Estimates for ideal, clean interfaces

ML-estimated r2SCAN+rVV10 gives Pnnm NiSb2(010) grown on I-42m Ag2BaGeS4(110) (remark: this method failed a lab check: work of separation) a W_sep of 0.8 J/m^2.
ML-estimated r2SCAN+rVV10 gives I-4 Zr3Te(100) grown on F-43m GaAs(100) (remark: this method failed a lab check: work of separation) a W_sep of 3.1 J/m^2.
ML-estimated r2SCAN+rVV10 predicts that Pbcn W2C(010) grown on R-3m TlBiTe2(0001) (remark: this method failed a lab check: work of separation) has a W_sep of 1.4 J/m^2.
ML-estimated r2SCAN+rVV10 gives P4_2/mnm TaO2(100) grown on P4_12_12 TeO2(110) (remark: this method failed a lab check: work of separation) a W_sep of 1.2 J/m^2.
ML-estimated r2SCAN+rVV10 predicts that I41md NbAs(001) on I4/m Nb5Se4(110) has a W_sep of 2.9 J/m^2.
ML-estimated r2SCAN+rVV10 predicts that Pnma Pt2Ge3(100) on Pmn21 Cu3PSe4(110) (remark: this method failed a lab check: work of separation) has a W_sep of 1.1 J/m^2.
ML-estimated r2SCAN+rVV10 predicts that R-3m NaLuS2(10-14) grown on Pnma Sb2Se3(100) has a W_sep of 0.3 J/m^2.
ML-estimated r2SCAN+rVV10 gives Cmcm TiSi2(010) grown on Cmcm InPO4(010) (remark: this method failed a lab check: work of separation) a W_sep of 2 J/m^2.
ML-estimated r2SCAN+rVV10 gives the Cu(001)/OsO2(101) interface (remark: this method has passed no lab check, and failed one on pairs that react) a W_sep of 2 J/m^2.
ML-estimated r2SCAN+rVV10 predicts that Pm-3m NiAl(110) on I41md NbAs(101) has a W_sep of 2.6 J/m^2.
ML-estimated r2SCAN+rVV10 gives Cmcm ScGe(111) grown on Pnnm Pd2B(101) a W_sep of 2.7 J/m^2.
ML-estimated r2SCAN+rVV10 gives Amm2 KNbO3(100) grown on P6_3/mmc InGaO3(0001) a W_sep of 1.6 J/m^2.
ML-estimated r2SCAN+rVV10 gives Fd-3m ScNi2(111) grown on R-3m YOF(0001) (remark: this method failed a lab check: work of separation) a W_sep of 0.9 J/m^2.
ML-estimated r2SCAN+rVV10 predicts that P4/mbm V3B2(201) grown on I4/mcm W2B(001) has a W_sep of 5.9 J/m^2.
ML-estimated r2SCAN+rVV10 predicts that Pm-3n V3Sn(100) grown on Pnma Ba3GeO(010) (remark: this method failed a lab check: work of separation) has a W_sep of 1.5 J/m^2.
ML-estimated r2SCAN+rVV10 gives I4/mcm Hf2Ge(211) grown on P6_3/mmc AlTi4N3(0001) a W_sep of 4.2 J/m^2.